Estimates from a network trained on simulations for real and hypothetical materials (not calculations):

crystal; symmetry; case; functional; result
NiTiO3; R-3; (10-14) surface; an ML model of the study of adsorption in HSE06+D4 (starting from r2SCAN+rVV10's structures); E_ads of CO (HSE06+D4) -0.69 eV
Sc5SiTe4; I4/m, tetragonal; (001) facet; ML-RPBE; Ead of O using RPBE -1.31 eV
Ta-Pt-Al compound Ta5PtAl2; I4/mcm, tetragonal; (100) facet; an ML model of the study of adsorption in HSE06+D4 (starting from r2SCAN's structures); adsorption energy ΔE_H calculated with HSE06+D4 -1.29 eV
La-Ni-Rh compound La2Ni2Rh; Immm, orthorhombic; (110) facet; ML-r2SCAN; N adsorption energy (r2SCAN) -1.27 eV
Co-Ir compound Co3Ir; Pmmn, orthorhombic; (001) facet; an ML model of the study of adsorption in HSE06+D4 (starting from r2SCAN's structures); adsorption energy ΔE_H calculated with HSE06+D4 -0.78 eV
Li-Pd-Pt-In compound Li2PdPtIn; R3m, rhombohedral; (0001) facet; an ML model of the study of adsorption in HSE06 (starting from r2SCAN's structures); HSE06 adsorption energy of CH3 0.61 eV
Cs2ZnSi; Cmcm; (001) surface; an ML model of the study of adsorption in HSE06+D4 (starting from r2SCAN's structures); adsorption energy ΔE_H calculated with HSE06+D4 -0.11 eV
CoPtZn2; P4/mmm; (102) surface; an ML model of the study of adsorption in HSE06 (starting from r2SCAN's structures); HSE06-calculated hydrogen adsorption energy ΔE_H -0.63 eV